NaSrSF (P4/nmm, No. 129) by ML-DFT (r2SCAN) → hole effective mass 1.59 m₀
hafnium dihydride (112) contact on beryllium selenide (100) by ML-r2SCAN+rVV10 with HSE06 band edges (remark: this method failed a lab check) → n-SBH 1.28 eV
Fm-3m TaC(100) on Cmcm KCuO2(010) by ML-r2SCAN+rVV10 (remark: this method failed a lab check) → work of separation W_sep 0.30 J m⁻²
amorphous Zr53Sc19Ti19Hf9 oxide by ML-r2SCAN+rVV10 (remark: a learned potential made the glass) → volumetric mass density 5.36 g/cm³
BaIr3Si2 (P6/mmm) by ML-DFT (r2SCAN) → plasma frequency 5.32 eV
CdAl2Te4 (I-4, No. 82), Te-site O by ML-r2SCAN+rVV10 with HSE06 band edges (remark: further charges may be stable) → transition level ε(0/-1) measured from the VBM 1.97 eV
C15H15N5O3Mg (P-1, No. 2) by ML-r2SCAN+rVV10 → hole effective mass 10.7 m₀
WHg7As8P8 (P1) by ML-DFT (r2SCAN) → formation energy from the elements 0.13 eV atom⁻¹